# Surrogate-model predictions for known or invented materials (not simulated directly)

ML-r2SCAN meta-GGA run on La6 Nb1 P2 Pt6 W3 (Imm2, No. 44) finished: interband ε_2 at 1 eV = 29.2
ML-r2SCAN meta-GGA run on FeAgSn2O2 (P-4) finished: interband ε_2 at 1 eV = 20.1
ML-r²SCAN+rVV10 run on Se4 Y2 Yb1 (Pnma, No. 62) finished: interband ε_2 at 1 eV = 2.94
ML-r2SCAN meta-GGA run on Ba1 P2 Pt2 (F-43m, No. 216) finished: interband ε_2 at 1 eV = 13.9
ML-r2SCAN meta-GGA run on In6 Ti1 Zr1 (P4/mmm, No. 123) finished: interband ε_2 at 1 eV = 27.8
ML-r2SCAN meta-GGA run on Cu2 Fe1 Ga5 Zn32 Zr1 (R3m, No. 160) finished: interband ε_2 at 1 eV = 65
ML-r2SCAN meta-GGA run on C4 Co1 Ni1 Yb2 (F-43m, No. 216) finished: interband ε_2 at 1 eV = 19.0
ML-r2SCAN meta-GGA run on Ba3 N4 Sn3 (P2₁/c, No. 14) finished: interband ε_2 at 1 eV = 3.96
ML-r2SCAN meta-GGA run on Co1 Ti1 Y1 (P4/nmm, No. 129) finished: interband ε_2 at 1 eV = 16.9
ML-r2SCAN meta-GGA run on Ba1 Ge1 Zn1 (Pmmm, No. 47) finished: interband ε_2 at 1 eV = 16.0
ML-r2SCAN meta-GGA run on Pd1 Rh3 Si2 (Pmc2₁, No. 26) finished: interband ε_2 at 1 eV = 37.8
ML-r2SCAN meta-GGA run on Pt4 Ru5 Y2 (Fmmm, No. 69) finished: interband ε_2 at 1 eV = 59
ML-r2SCAN meta-GGA run on P3 Rh4 Sn1 Zr2 (P-4m2, No. 115) finished: interband ε_2 at 1 eV = 26.6
ML-r2SCAN meta-GGA run on Ag2 Ca1 P2 (I4/mmm, No. 139) finished: interband ε_2 at 1 eV = 10.0
ML-r2SCAN meta-GGA run on Al9 Cu1 Ir4 Tc3 Zn3 (I4mm, No. 107) finished: interband ε_2 at 1 eV = 19.6
ML-r2SCAN meta-GGA run on Hf4 Zr5 (Cmc2₁, No. 36) finished: interband ε_2 at 1 eV = 43.1
ML-r2SCAN meta-GGA run on Y4ZrIr5Au22 (Cm) finished: interband ε_2 at 1 eV = 39.1
ML-r2SCAN meta-GGA run on Mo13 Sb9 Sr1 (P-6m2, No. 187) finished: interband ε_2 at 1 eV = 28.0
ML-r2SCAN meta-GGA run on Ir1 Ni1 Ti1 Zn1 (I-4m2, No. 119) finished: interband ε_2 at 1 eV = 29.2
ML-r2SCAN meta-GGA run on Y2VGaFe7B6 (Amm2) finished: interband ε_2 at 1 eV = 36.3
ML-r2SCAN meta-GGA run on Ga1 Nb4 P1 Se10 (R3, No. 146) finished: interband ε_2 at 1 eV = 7.2
ML-r2SCAN meta-GGA run on Ni12 Sb3 Zr1 (P4/mmm, No. 123) finished: interband ε_2 at 1 eV = 46.0
ML-r2SCAN meta-GGA run on Al1 Cr8 Fe1 Ir1 Pd2 Rh3 (F-43m, No. 216) finished: interband ε_2 at 1 eV = 52.5
ML-r2SCAN meta-GGA run on Ag3 Ba1 Si1 (I4mm, No. 107) finished: interband ε_2 at 1 eV = 18.3
ML-r2SCAN meta-GGA run on Al1 Cr1 Cu6 (I4/mmm, No. 139) finished: interband ε_2 at 1 eV = 44.0
ML-r2SCAN meta-GGA run on CoPd2Sb6 (P-31m) finished: interband ε_2 at 1 eV = 34.5
ML-r2SCAN meta-GGA run on Pd1 Rh3 Ti4 (Pm, No. 6) finished: interband ε_2 at 1 eV = 35.1
ML-r2SCAN meta-GGA run on Y6GaS5 (C2/m) finished: interband ε_2 at 1 eV = 6.8
ML-r2SCAN meta-GGA run on Hf1 Ta1 Te1 Zn1 (F-43m, No. 216) finished: interband ε_2 at 1 eV = 21.8
ML-r2SCAN meta-GGA run on SrAlZn20Pt2Au2 (P4mm) finished: interband ε_2 at 1 eV = 57
ML-r2SCAN meta-GGA run on La1 Nb2 P4 Pd4 (P-6m2, No. 187) finished: interband ε_2 at 1 eV = 25.4
ML-r2SCAN meta-GGA run on Co4 Cr1 Pt2 V1 (Fm-3m, No. 225) finished: interband ε_2 at 1 eV = 53.1